Formula; Space group; Functional; Predicted energy gap [eV]
AuCCuSiTa3; P4/m, No. 83; ML-DFT-PBEsol; 0.0